According to ML-HSE06 with spin–orbit coupling, Ba4ScFeAg2O8 (Cm) has a hole mass of 4 m_e.